Values estimated by a neural network for real and hypothetical materials.

Compound	Space group	Method	Estimated energy gap [eV]
W15Ru48TlAlMg	P4mm	ML-r2SCAN meta-GGA	0.00
ordered Na1.5Li0.5CeSe3	C2/m	ML-r2SCAN meta-GGA	1.19
NiYBaO4	C2/m	ML-r2SCAN+U	0.61
In5NiLa4	P4/mmm	ML-r2SCAN meta-GGA	0.00